At the ML-DFT-r2SCAN level, a neutral La-site vacancy in LaB (No. 166) (La-rich) shows an E_form of 2.00 eV. At the ML-r2SCAN+rVV10 level, bilayer NbNiI2 (remark: this method failed a lab check) shows a separation work of 0.278 J/m^2. According to ML-DFT-r2SCAN, IrLi3Ba4O9 (No. 223) (remark: without LO-TO splitting) has a highest phonon wavenumber at q = 0 (without LO–TO splitting) of 689 cm⁻¹. At the ML-DFT-r2SCAN level, the (010) surface of Mn2IrGe (Cmmm) shows a work function φ of 4.43 eV.